Machine-learning estimates, not calculations

ML-estimated r²SCAN+rVV10 run on tetragonal CoSn₂(101) on top of tetragonal ZnCN₂(110) (remark: this method failed a lab check: work of separation) finished: work of separation = 0.47 J/m²
ML-estimated r²SCAN+rVV10 run on Bi(0001) on LiYF4(112) (scheelite structure) (remark: this method failed a lab check: a work of adhesion's change between two substrates) finished: work of separation = 0.22 J/m²
ML-estimated r²SCAN+rVV10 run on tetragonal TaRu(110) on top of cubic YMg(111) finished: work of separation = 2.87 J/m²
ML-estimated r²SCAN+rVV10 run on rhombohedral RbHoSe₂(101̄4) on top of orthorhombic MgB₄(101) finished: work of separation = 1.37 J/m²
ML-estimated r²SCAN+rVV10 run on rhombohedral As(0001) on top of tetragonal CaWO₄(101) (remark: this method failed a lab check: work of separation) finished: work of separation = 0.34 J/m²
ML-estimated r²SCAN+rVV10 run on Cmcm ScGe2(010) on Pnma CoB(110) finished: work of separation = 3.46 J/m²
ML-estimated r²SCAN+rVV10 run on hexagonal Al₅C₃N(0001) on top of trigonal Er₂O₂Se(0001) finished: work of separation = 1.07 J/m²
ML-estimated r²SCAN+rVV10 run on cubic Co₂MnSi(110) on top of tetragonal BiOI(001) (remark: this method failed a lab check: work of separation) finished: work of separation = 0.42 J/m²